Predictions of a model fitted to DFT for materials that may not exist:

Task: estimate the ML-r2SCAN meta-GGA result for amorphous SiO2/HfO2 with an oxide layer of 75% In and 25% Na (remark: a learned potential made the glass; this method failed a lab check; the HfO2 is largely crystalline).
Answer: threshold voltage shift ΔV_th -0.65 V

Q: What does ML-r2SCAN meta-GGA give for an amorphous SiO₂–HfO₂ dielectric stack incorporating a layer of Rb–Ge–O with cation fractions of 50% Rb and 50% Ge (remark: a learned potential made the glass; this method failed a lab check; the HfO2 is largely crystalline)?
A: The threshold voltage shift ΔV_th is -1.13 V.

Task: estimate the ML-r2SCAN meta-GGA result for amorphous SiO2/HfO2 with an oxide layer of 50% Ho and 50% Pm (remark: a learned potential made the glass; this method failed a lab check; the HfO2 is largely crystalline).
Answer: threshold voltage shift ΔV_th -0.45 V

Task: estimate the ML-r2SCAN meta-GGA result for amorphous SiO2/HfO2 with an oxide layer of 75% Ga and 25% Ca (remark: a learned potential made the glass; this method failed a lab check; the HfO2 is largely crystalline).
Answer: threshold voltage shift ΔV_th -0.21 V

Q: What does ML-r2SCAN meta-GGA give for an amorphous SiO₂–HfO₂ dielectric stack incorporating a layer of Ge–Pr–O with cation fractions of 75% Ge and 25% Pr (remark: a learned potential made the glass; this method failed a lab check; the HfO2 is largely crystalline)?
A: The threshold voltage shift ΔV_th is -0.22 V.

Q: What does ML-r2SCAN meta-GGA give for an amorphous SiO₂–HfO₂ dielectric stack incorporating a layer of Sm–P–O with cation fractions of 75% Sm and 25% P (remark: a learned potential made the glass; this method failed a lab check; the HfO2 is largely crystalline)?
A: The threshold voltage shift ΔV_th is -0.43 V.

Q: What does ML-r2SCAN meta-GGA give for amorphous SiO2/HfO2 with an oxide layer of Ag, at 10.9×10¹⁴ cations/cm² (remark: a learned potential made the glass; this method failed a lab check; the HfO2 is largely crystalline)?
A: The threshold voltage shift ΔV_th is -0.95 V.

Task: estimate the ML-r2SCAN meta-GGA result for an amorphous SiO₂–HfO₂ dielectric stack incorporating a layer of Na–Sn–O with cation fractions of 75% Na and 25% Sn (remark: a learned potential made the glass; this method failed a lab check; the HfO2 is largely crystalline).
Answer: threshold voltage shift ΔV_th -1.26 V

Task: estimate the ML-r2SCAN meta-GGA result for amorphous SiO2/HfO2 with an oxide layer of 50% Mg and 50% Ta (remark: a learned potential made the glass; this method failed a lab check; the HfO2 is largely crystalline).
Answer: threshold voltage shift ΔV_th -0.16 V

Q: What does ML-r2SCAN meta-GGA give for an amorphous SiO₂–HfO₂ dielectric stack incorporating a layer of Cs–Li–O with cation fractions of 50% Cs and 50% Li (remark: a learned potential made the glass; this method failed a lab check; the HfO2 is largely crystalline)?
A: The threshold voltage shift ΔV_th is -1.76 V.

Q: What does ML-r2SCAN meta-GGA give for an amorphous SiO₂–HfO₂ dielectric stack incorporating a layer of Mo–Pm–O with cation fractions of 50% Mo and 50% Pm (remark: a learned potential made the glass; this method failed a lab check; the HfO2 is largely crystalline)?
A: The threshold voltage shift ΔV_th is -0.35 V.

Q: What does ML-r2SCAN meta-GGA give for a-SiO₂/SmO_x/a-HfO₂ (remark: a learned potential made the glass; this method failed a lab check; the HfO2 is largely crystalline)?
A: The threshold voltage shift ΔV_th is -0.49 V.

Q: What does ML-r2SCAN meta-GGA give for amorphous SiO2/HfO2 with an oxide layer of 50% Ca and 50% Zr (remark: a learned potential made the glass; this method failed a lab check; the HfO2 is largely crystalline)?
A: The threshold voltage shift ΔV_th is -0.49 V.

Q: What does ML-r2SCAN meta-GGA give for amorphous SiO₂/HfO₂ with a mixed-oxide dipole layer (50% Bi, 50% Sc, 10.9×10¹⁴ cations/cm²) (remark: a learned potential made the glass; this method failed a lab check; the HfO2 is largely crystalline)?
A: The threshold voltage shift ΔV_th is -0.46 V.

Task: estimate the ML-r2SCAN meta-GGA result for an amorphous SiO₂–HfO₂ dielectric stack incorporating a layer of Ra–Nd–O with cation fractions of 75% Ra and 25% Nd (remark: a learned potential made the glass; this method failed a lab check; the HfO2 is largely crystalline).
Answer: threshold voltage shift ΔV_th -1.00 V

Q: What does ML-r2SCAN meta-GGA give for amorphous SiO₂/HfO₂ with a mixed-oxide dipole layer (50% Ca, 50% Ho, 10.9×10¹⁴ cations/cm²) (remark: a learned potential made the glass; this method failed a lab check; the HfO2 is largely crystalline)?
A: The threshold voltage shift ΔV_th is -0.64 V.